| crystal | space group | method | hole mass [m_e] |
|---|---|---|---|
| Na2Mg(SO3)2·2H2O | P-1, No. 2 | ML-r2SCAN+rVV10 | 9.6 |